non-crystalline (HfO₂)₀.₇₁₃(Y₂O₃)₀.₁₇₅(Nb₂O₅)₀.₀₇₅(ZrO₂)₀.₀₃₇ by ML-r²SCAN+rVV10 (remark: a learned potential made the glass) => ΔE_form -3.7 eV/atom
non-crystalline (Al₂O₃)₀.₇₈₆(GeO₂)₀.₂₁₄ by ML-r²SCAN+rVV10 (remark: a learned potential made the glass) => ΔE_form -3.0 eV/atom
non-crystalline (Al₂O₃)₀.₃₄₅(SiO₂)₀.₅₆₁(B₂O₃)₀.₀₉₄ by ML-r²SCAN+rVV10 (remark: a learned potential made the glass) => ΔE_form -3.0 eV/atom
non-crystalline Sb₂₈Se₇₂ (at.%) by ML-r²SCAN+rVV10 (remark: a learned potential made the glass) => ΔE_form -0.1 eV/atom
non-crystalline Al₀.₈₉Ca₀.₁₁O₀.₈₄₇N₀.₃₉₉ by ML-r²SCAN+rVV10 (remark: a learned potential made the glass) => ΔE_form -2.6 eV/atom
non-crystalline (In₂O₃)₀.₆₅(K₂O)₀.₃₅ by ML-r²SCAN+rVV10 (remark: a learned potential made the glass) => ΔE_form -1.8 eV/atom
non-crystalline Ge₄₂As₅₈ (at.%) by ML-r²SCAN+rVV10 (remark: a learned potential made the glass) => ΔE_form 0.1 eV/atom
non-crystalline (Al₂O₃)₀.₇₅(Bi₂O₃)₀.₂₅ by ML-r²SCAN+rVV10 (remark: a learned potential made the glass) => ΔE_form -2.7 eV/atom
a-Cu₈₆Y₁₄ (at.%) by ML-r²SCAN (remark: a learned potential made the glass) => ΔE_form -0.1 eV/atom
amorphous Ge11Ag73S16 by ML-r²SCAN+rVV10 (remark: a learned potential made the glass) => ΔE_form 0.1 eV/atom
non-crystalline (Al₂O₃)₀.₇₅(Nb₂O₅)₀.₂₅ by ML-r²SCAN+rVV10 (remark: a learned potential made the glass) => ΔE_form -3.1 eV/atom
a-Cr₇₄Al₁₀Fe₅P₁₁ (at.%) by ML-r²SCAN (remark: a learned potential made the glass) => ΔE_form 0.2 eV/atom
non-crystalline Al₀.₇₆Hf₀.₁₃Ba₀.₁₁O₁.₂₃₄N₀.₁₈₄ by ML-r²SCAN+rVV10 (remark: a learned potential made the glass) => ΔE_form -3.0 eV/atom
non-crystalline Ge₃₆As₂₃Se₄₁ (at.%) by ML-r²SCAN+rVV10 (remark: a learned potential made the glass) => ΔE_form -0.1 eV/atom
a-Ni₇₂Ta₂₂Co₆ (at.%) by ML-r²SCAN (remark: a learned potential made the glass) => ΔE_form -0.1 eV/atom
non-crystalline Hf₀.₆₃Zn₀.₃₇O₀.₅₉N₀.₆₉₃ by ML-r²SCAN+rVV10 (remark: a learned potential made the glass) => ΔE_form -2.1 eV/atom
a-Fe₄₂Y₃₅Si₁₅B₈ (at.%) by ML-r²SCAN (remark: a learned potential made the glass) => ΔE_form -0.1 eV/atom
non-crystalline Sb₇Se₇₂S₂₁ (at.%) by ML-r²SCAN+rVV10 (remark: a learned potential made the glass) => ΔE_form 0.1 eV/atom
amorphous Ni77Mo16B7 by ML-r²SCAN (remark: a learned potential made the glass) => ΔE_form 0.1 eV/atom
non-crystalline (HfO₂)₀.₆₂(GeO₂)₀.₃₅(ZrO₂)₀.₀₃ by ML-r²SCAN+rVV10 (remark: a learned potential made the glass) => ΔE_form -3.0 eV/atom
amorphous Si55Ba39Y6 oxide by ML-r²SCAN+rVV10 (remark: a learned potential made the glass) => ΔE_form -3.2 eV/atom
amorphous In35Al24Ti25Ga16 oxide by ML-r²SCAN+rVV10 (remark: a learned potential made the glass) => ΔE_form -2.6 eV/atom
amorphous P85Zn15 oxide by ML-r²SCAN+rVV10 (remark: a learned potential made the glass) => ΔE_form -2.2 eV/atom
amorphous Si25Ga44Se24S7 by ML-r²SCAN+rVV10 (remark: a learned potential made the glass) => ΔE_form -0.2 eV/atom